Machine-learning estimates, not calculations

At the ML-predicted r2SCAN+rVV10 level, the rhombohedral Bi₃Se₄(0001)/tetragonal Ti₅Te₄(110) interface shows an ideal work of separation of 0.7 J/m².

According to ML-predicted r2SCAN+rVV10, the WC-type ZrTe(101̄0)/hexagonal KSnAs(101̄0) interface (remark: this method failed a lab check: work of separation) has an ideal work of separation of 0.5 J/m².

At the ML-predicted r2SCAN+rVV10 level, the tetragonal CoGa₃(111)/hexagonal BN(0001) interface (remark: this method failed a lab check: work of separation) shows an ideal work of separation of 0.4 J/m².

At the ML-predicted r2SCAN+rVV10 level, the cubic ZnGa₂O₄(110)/orthorhombic ScAlN₂(010) [wurtzite (10-10)] interface shows an ideal work of separation of 2.4 J/m².

According to ML-predicted r2SCAN+rVV10, the α-MoB(001)/tetragonal NbP(001) interface has an ideal work of separation of 4.5 J/m².

According to ML-predicted r2SCAN+rVV10, the monoclinic In₂Ge₂O₇(110)/trigonal Pr₂O₂S(011̄1) interface has an ideal work of separation of 1.2 J/m².

At the ML-predicted r2SCAN+rVV10 level, R-3m SrZrN2(10-14) on R-3m NaRhO2(10-14) shows an ideal work of separation of 1.1 J/m².

At the ML-predicted r2SCAN+rVV10 level, the hexagonal Re(0001)/hexagonal AlB₂(0001) interface shows an ideal work of separation of 4.3 J/m².

At the ML-predicted r2SCAN+rVV10 level, the orthorhombic AuSn₄(010)/orthorhombic Nb₅B₆(010) interface shows an ideal work of separation of 2.8 J/m².

At the ML-predicted r2SCAN+rVV10 level, Pm-3m FeCo(110) on Immm V3B4(001) shows an ideal work of separation of 4.8 J/m².

According to ML-predicted r2SCAN+rVV10, the tetragonal FePt(100)/monoclinic In₂Ge₂O₇(110) interface (remark: this method failed a lab check: work of separation) has an ideal work of separation of 2 J/m².

At the ML-predicted r2SCAN+rVV10 level, the orthorhombic ScAlN₂(110) [wurtzite (10-10)]/PbFCl-type NdOCl(001) interface shows an ideal work of separation of 0.5 J/m².

According to ML-predicted r2SCAN+rVV10, Ru(0001) on B-ended ScB2(0001) (aluminium diboride structure) (remark: this method has passed no lab check, and failed one on pairs that react) has an ideal work of separation of 5.9 J/m².

According to ML-predicted r2SCAN+rVV10, P-62m Pd2Ge(10-10) on Fm-3m PbSe(100) (remark: this method failed a lab check: work of separation) has an ideal work of separation of 1.2 J/m².

According to ML-predicted r2SCAN+rVV10, P63/mcm Hf5Si3(0001) on Cmcm ZrTe5(010) has an ideal work of separation of 2 J/m².

At the ML-predicted r2SCAN+rVV10 level, the cubic CoGa(110)/AlB2-type YSi₂(112̄0) interface shows an ideal work of separation of 2.4 J/m².

According to ML-predicted r2SCAN+rVV10, TiAl(101) deposited on HfGeO₄(112) (remark: this method failed a lab check: a work of adhesion's change between two substrates) has an ideal work of separation of 2.6 J/m².

At the ML-predicted r2SCAN+rVV10 level, Fd-3m SrPd2(100) on I41md TaP(001) shows an ideal work of separation of 3.2 J/m².

According to ML-predicted r2SCAN+rVV10, the α-GaGeTe(0001)/rhombohedral RbHoO₂(101̄4) interface has an ideal work of separation of 0.3 J/m².

At the ML-predicted r2SCAN+rVV10 level, I-4 Cu2ZnSnS4(001) on P42/nmc HfO2(001) shows an ideal work of separation of 0.6 J/m².

At the ML-predicted r2SCAN+rVV10 level, R3m MoS2(0001) on P-3m1 ZrS2(0001) shows an ideal work of separation of 0.3 J/m².

At the ML-predicted r2SCAN+rVV10 level, Mg(0001) deposited on VSi-terminated V₃Si(001) (remark: this method has passed no lab check, and failed one on pairs that react) shows an ideal work of separation of 2.2 J/m².

According to ML-predicted r2SCAN+rVV10, the orthorhombic ZnSiN₂(100)/orthorhombic CsCuO(010) interface has an ideal work of separation of 0.8 J/m².

At the ML-predicted r2SCAN+rVV10 level, the trigonal Ta₂C(0001)/fcc Al(111) interface shows an ideal work of separation of 4 J/m².